Machine-learning estimates, not calculations

monoclinic HfO₂ (P2₁/c), S–I complex (SO–IO) by surrogate HSE06 -> complex binding energy for (I_O-S_O)⁺¹ from I_O⁺¹ + S_O⁰ (isolated defects minus complex) 0.65 eV